{"formula": "monoclinic CuAl (001) grown on tetragonal BiOBr (001)", "xc": "ML-r2SCAN+rVV10", "remark": "this method failed a lab check", "work of separation (WoS) [J m⁻²]": 0.41}
{"formula": "monoclinic As2Se3 (010) grown on rhombohedral Ba3As2O8 (01-12)", "xc": "ML-r2SCAN+rVV10", "remark": "this method failed a lab check", "work of separation (WoS) [J m⁻²]": 0.37}
{"formula": "rhombohedral CdCl2 (0001) grown on orthorhombic Ba3P4 (110), coincidence cell 3", "xc": "ML-r2SCAN+rVV10", "remark": "this method failed a lab check", "work of separation (WoS) [J m⁻²]": 0.32}
{"formula": "cubic TbHg (100) grown on SiC (110) [F-43m]", "xc": "ML-r2SCAN+rVV10", "remark": "this method failed a lab check", "work of separation (WoS) [J m⁻²]": 3.43}